Approximate values: calculated results with some random noise added.

System: Ga for Si in plane 3 (site 3, with 4 Si as neighbours) at a contact of amorphous Ni0.50Si0.50 on Si, sample 4; functional: approximate HSE06 (VASP, unrelaxed); segregation energy from the bulk: about -0.2 eV.
Going by approximate r²SCAN (VASP, relaxed), the segregation energy from the bulk for Se for Ge in the film (site 1, with 3 Ti and 3 Ge as neighbours) at a contact of amorphous Ti0.50(Si,Ge)0.50 on Si0.5Ge0.5, sample 2 should be about -2.76 eV.
Method: approximate r²SCAN (VASP, relaxed, k points: 6); property: segregation energy from the bulk; structure: substitutional Ga on Ge site 3 of plane 5, with 1 Ge and 3 Si nearest neighbors, in sample 13 of an amorphous Ti0.50(Si,Ge)0.50 contact to Si0.5Ge0.5; value: -0.1 eV.
Method: approximate HSE06 (VASP, unrelaxed); property: segregation energy from the bulk; structure: sample 5 of the contact of amorphous Ti0.50Si0.50 on silicon with Si replaced by B at plane 5, site 2 (4 Si neighbours); value: about -0.69 eV.
Estimated segregation energy from the bulk for As for Si in plane 1 (site 1, with 1 Mo and 4 Si as neighbours) at a contact of amorphous Mo0.33Si0.67 on Si, sample 1 (approximate r²SCAN (VASP, relaxed)): -0.23 eV.
What does approximate r²SCAN (Ansatz, on VASP's structure, k points: 4) give for the segregation energy from the bulk of Sb for Si in plane 2 (site 4, with 4 Si as neighbours) at a contact of amorphous Mo0.33Si0.67 on Si, sample 2? about -0.6 eV.
We consider Sb_Si at the a-Ti0.50Si0.50/Si contact (sample 17, plane 2, site 3, neighbours: 1 Ti, 4 Si), for which the approximate HSE06+SOC segregation energy from the bulk is -0.83 eV.
